{"formula": "Sr₇As₈Rh₂₄F", "sg": "P4mm", "xc": "ML-r2SCAN meta-GGA", "B0 [GPa]": 124}
{"formula": "a-S₄₉As₂₉Sb₈Se₈Ge₆", "xc": "an ML model of a learned potential", "density ρ [g/cm³]": 3.38}
{"formula": "SiC", "sg": "F-43m", "case": "Ga on C's site", "xc": "ML-r2SCAN with HSE06 band edges", "remark": "further charges may be stable", "acceptor ionization energy (0/1-) [eV]": 1.87}
{"formula": "Ca₃MgZr₁₂N₁₆", "sg": "I4/mmm", "xc": "ML-HSE06+D3", "enthalpy of formation [eV/atom]": -1.82}
{"formula": "CdF₂(111) covered by TiB₂(0001)", "xc": "ML-r2SCAN+rVV10", "remark": "this method failed a lab check", "interface separation energy [J m⁻²]": 2.83}
{"formula": "a-Co₅₀Fe₄₀Ta₆B₄", "xc": "ML-r2SCAN meta-GGA", "remark": "a learned potential made the glass; the modulus is about 15% above a fully relaxed glass's", "E [GPa]": 160}
{"formula": "Cu₂B₂Te₃Se₈S₂", "sg": "C2", "xc": "ML-r2SCAN meta-GGA", "remark": "without LO-TO splitting", "top zone-centre optical mode [cm^-1]": 843}
{"formula": "Na₃Ca₃GaP₄(202̄3) surface", "sg": "P6₃mc", "xc": "ML-r2SCAN meta-GGA", "surface formation energy [J m⁻²]": 0.70}